Estimated by a model fitted to DFT

Q: What does ML-HSE06 give for a H atom at an interstitial site beside substitutional B on the C sublattice in diamond?
A: The binding energy with pair and constituents neutral is 3.61 eV.

Q: What does estimated HSE06 give for interstitial Zr atoms with charge +1 in 4H-SiC?
A: The migration barrier is 2.35 eV.

Q: What does ML-HSE06 give for F at a site normally held by O and the N_i defect side by side in alpha-SnO (P4/nmm)?
A: The energy gain upon F_O(+1) + N_i(-1) → F_O–N_i(0) is 0.57 eV.

Task: estimate the ML-HSE06 result for W_int with charge 0 in GaAs (zinc-blende).
Answer: activation energy for migration 1.31 eV

Q: What does estimated HSE06 give for substitutional Br on the O site and Ta at a site normally held by Si side by side in HfSiO4 (I41/amd) (remark: shallow levels aren't counted)?
A: The ε(+2/+1) − E_V is 4.8 eV.

Task: estimate the ML-estimated HSE06 result for Ge on Al's site next to interstitial Ni in wurtzite AlN (remark: shallow levels aren't counted).
Answer: +3/+2 level, VBM-referenced 0.4 eV

Task: estimate the estimated HSE06 result for substitutional Na on the Sn site with the Ge_Sn substitutional defect as its nearest neighbour in rutile SnO2.
Answer: binding energy for E_F pinned at mid-gap 0.56 eV

Task: estimate the estimated HSE06 result for the first-neighbour pair formed by the N_O substitutional defect and the O interstitial in monoclinic ZrO2 (P21/c).
Answer: binding energy (positive if they attract) (N_O(+2) + O_i(0) → N_O–O_i(+2)) 2.37 eV

Q: What does ML-estimated HSE06 give for I substituting for O and Sc at a site normally held by Hf on neighbouring sites in monoclinic HfO2 (P21/c) (remark: shallow levels aren't counted)?
A: The ε(+6/+4) measured down from the conduction band edge is 5.2 eV.

Q: What does estimated HSE06 give for a Hf_Y substitution paired with substitutional Sc on the Y sublattice in cubic Y2O3 (Ia-3)?
A: The energy released by the reaction Hf_Y(+1) + Sc_Y(+1) → Hf_Y–Sc_Y(+2) is -0.1 eV.

Q: What does ML-estimated HSE06 give for molybdenum substituting for indium next to sulfur in place of one oxygen atom in cubic In2O3?
A: The binding energy (positive if they attract) (Mo_In(+3) + S_O(+2) → Mo_In–S_O(+5)) is -1.63 eV.

Q: What does ML-HSE06 give for the Sr_Al-Zn_Al pair in α-Al2O3 (R-3c)?
A: The binding energy of the neutral pair is 0.77 eV.

Q: What does ML-predicted HSE06 give for Nb on the Ga sublattice directly beside the Mo-on-Ga substitution in β-Ga2O3?
A: The association energy for Mo_Ga(+1) + Nb_Ga(+2) → Mo_Ga–Nb_Ga(+3) is -0.58 eV.

Task: estimate the ML-HSE06 result for S on the F sublattice adjacent to an interstitial Mn atom in alpha-CaF2.
Answer: defect-pair binding energy for S_F(-1) + Mn_i(+1) → S_F–Mn_i(0) 1.47 eV

Task: estimate the surrogate HSE06 result for Cl on O's site next to Nb on Si's site in zircon, ZrSiO4.
Answer: E_B (neutral) 1.5 eV

Q: What does ML-HSE06 give for one Si atom in an interstitial position as a nearest neighbour of N occupying one O site in α-quartz SiO2 (P3221)?
A: The binding energy in the neutral charge state is 3.28 eV.

Q: What does ML-estimated HSE06 give for the nearest-neighbour pair of substitutional F on the O site and a single Be interstitial in rutile GeO2 (P42/mnm)?
A: The binding energy associated with F_O(+1) + Be_i(+2) + 2 e⁻ → F_O–Be_i(+1) is 0.19 eV.

Task: estimate the ML-estimated HSE06 result for one F atom in an interstitial position in the first coordination shell of an extra Cl atom between lattice sites in fluorite CeO2 (remark: shallow levels aren't counted).
Answer: (0/-1) level measured from the valence band maximum 2.72 eV

Q: What does estimated HSE06 give for a complex of Ge substituting for Ga and interstitial Ga in wurtzite GaN?
A: The binding energy of the +2 complex is -0.23 eV.

Q: What does ML-HSE06 give for a nearest-neighbor pair of an In_Ti substitution and Cl substituting for O in rutile TiO2 (P42/mnm)?
A: The binding energy (positive if they attract) (Cl_O(+1) + In_Ti(-1) → Cl_O–In_Ti(0)) is 0.15 eV.

Task: estimate the ML-predicted HSE06 result for As on Ga's site next to Si on In's site in crystalline InGaZnO4, with Ga and Zn ordered in rows.
Answer: binding energy with pair and constituents neutral 0.18 eV

Q: What does surrogate HSE06 give for Pd substituting for Si directly beside substitutional Au on the Si site in diamond cubic Si (Fd-3m)?
A: The complex binding energy for total charge -2 is 1.37 eV.

Task: estimate the estimated HSE06 result for As on In's site next to Ga on P's site in zinc-blende InP (remark: shallow levels aren't counted).
Answer: +2/+1 transition level relative to the CBM (downward) 1.1 eV

Q: What does surrogate HSE06 give for a single S atom replacing O next to substitutional C on the O site in B4 ZnO (remark: shallow levels aren't counted)?
A: The (+1/0) level measured from the valence band maximum is 1.02 eV.